Estimates, from a fitted model

# ML-estimated E_g [eV]; ML-estimated formation enthalpy [eV/atom]; ML-estimated shear modulus [GPa]; ML-estimated high-frequency dielectric constant
Sb4BrF3O4: 3.4 -1.71 17 4.34
Cd0.97B0.03O: 2.5 -1.36 42 5.00
RbV4Ag11O16: 2.1 -1.27 14 4.76
Mg3O50Ru8: 2.2 -0.71 9 3.89
CeNa2F2S7: 2.1 -1.46 12 4.05
Be0.8Zn0.2O: 7.5 -2.87 120 3.06
Li2MnSnS4: 2.5 -1.06 17 4.61
Tm2ZnO4: 4.7 -3.33 63 3.63